Learned estimates of DFT results (not first-principles results).

Ba$_2$AlF$_8$ (C2/m) by ML-r2SCAN -> magnetic moment 0.10 μB per atom